La2Ge in P-62m by ML-DFT-r2SCAN -> mean sound speed 2.1 km/s
monoclinic La4Sb2CN2 in C2/m by ML-r2SCAN+rVV10 -> mean sound speed 2.3 km/s